Output of a DFT surrogate for materials that may not exist

Calculations on HfPtGe in No. 62 with ML-r²SCAN yield an average sound velocity of 2.71 km/s.
With ML-r²SCAN, we obtain for PrSi6N9 in No. 63 an average sound velocity of 6.04 km/s.
With ML-r²SCAN, we obtain for La2CoGa in No. 123 an average sound velocity of 2.21 km/s.
With ML-r²SCAN, we obtain for La4Sn3 in I-43d an average sound velocity of 2.35 km/s.
Calculations on InMo2 in I4/mmm with ML-r²SCAN yield an average sound velocity of 3.19 km/s.
With ML-r2SCAN+U+rVV10, we obtain for RbTl3F16 in No. 42 an average sound velocity of 1.36 km/s.
With ML-r²SCAN, we obtain for YTiInC in R3m an average sound velocity of 3.48 km/s.
Calculations on Ca5Al2IrRu3 in No. 99 with ML-r²SCAN yield an average sound velocity of 2.59 km/s.
With ML-r²SCAN, we obtain for La6Al2Sn2GeH in No. 123 an average sound velocity of 2.45 km/s.
With ML-r²SCAN, we obtain for Hf16Sc7Co7CuSi in Cmmm an average sound velocity of 2.52 km/s.
With ML-r²SCAN, we obtain for Mg2ZrIn in No. 189 an average sound velocity of 3.22 km/s.
Calculations on K5Co2S4Cl in No. 107 with ML-r²SCAN yield an average sound velocity of 2.66 km/s.
Calculations on Sc6SbAs2Te3 in No. 12 with ML-r2SCAN+rVV10 yield an average sound velocity of 3.29 km/s.
Calculations on Ba4AgHf3O12 in No. 229 with ML-r²SCAN yield an average sound velocity of 3.56 km/s.
With ML-r²SCAN, we obtain for L21 Ag2YIn an average sound velocity of 2.02 km/s.
Calculations on MoTi2Ge in No. 40 with ML-r²SCAN yield an average sound velocity of 3.53 km/s.
Calculations on Hf4H10RaN8O6 in No. 2 with ML-r2SCAN+rVV10 yield an average sound velocity of 2.33 km/s.
With ML-r²SCAN, we obtain for Mg4Ag2SnSi in No. 187 an average sound velocity of 2.62 km/s.
With ML-r²SCAN, we obtain for Sc5In6 in No. 123 an average sound velocity of 2.67 km/s.
With ML-r2SCAN+rVV10, we obtain for Hg3ZnS4 in No. 63 an average sound velocity of 1.75 km/s.
Calculations on Sr2Rh3GeGa4 in No. 115 with ML-r²SCAN yield an average sound velocity of 2.02 km/s.
With ML-r²SCAN, we obtain for LiCo2B2 in No. 139 an average sound velocity of 4.09 km/s.
With ML-r2SCAN+rVV10, we obtain for Ga3AlSb4 in No. 121 an average sound velocity of 2.83 km/s.
With ML-r²SCAN, we obtain for Sc5HfZn4 in No. 123 an average sound velocity of 3.25 km/s.
With ML-r²SCAN, we obtain for Ru2VLi in No. 225 an average sound velocity of 3.39 km/s.
With ML-r²SCAN, we obtain for BaLa2SiS6 in No. 1 an average sound velocity of 2.65 km/s.
Calculations on Sr3Zn2Si2Sn4Rh4 in R-3m with ML-r²SCAN yield an average sound velocity of 2.47 km/s.
With ML-r²SCAN, we obtain for gallium tantalate in No. 13 an average sound velocity of 3.75 km/s.
Calculations on ErCoCuSi2 in No. 119 with ML-r²SCAN yield an average sound velocity of 3.78 km/s.
Calculations on BaFe3(PO4)(SO4)(OH)6 in No. 2 with ML-r2SCAN+U yield an average sound velocity of 3.57 km/s.
Calculations on Mg3Sn6BiIr3O6 in P-31m with ML-r²SCAN yield an average sound velocity of 2.74 km/s.
With ML-r2SCAN+rVV10, we obtain for SrBiAgS3 in Pnma an average sound velocity of 2.29 km/s.